Within ML-r²SCAN, Au₁₀Pd₃Fe₅Ta₁₈ in P2₁/m is found to have a plasma frequency of 2.40 eV.

Within ML-r2SCAN+rVV10, Ag₂BaGeSeTe₃ in Pc is found to have a mean electron effective mass of 0.41 m_e.